Values estimated by a neural network for real and hypothetical materials (not calculations)

compound; space group; system; method; remark; result
hexagonal Sr(0001) on a rhombohedral Bi₂Te₃(0001) substrate; -; -; ML-r2SCAN+rVV10; this method failed a lab check; work of separation 1.40 J/m^2
InNa₃O₃; Pnma, orthorhombic; vacancy on the In sublattice; ML-r2SCAN with HSE06 band edges; further charges may be stable; (-1/0) defect level above the top of the valence band 1.79 eV
Ti₄Zn₃CaO₁₂; Im3̄, cubic; neutral vacancy on the Ti sublattice, in the titanium-rich limit; ML-r2SCAN; -; E_form 13.89 eV
La₄Si₄O₁₃; P31c, trigonal; -; ML-r2SCAN; -; m_h* 4.4 mₑ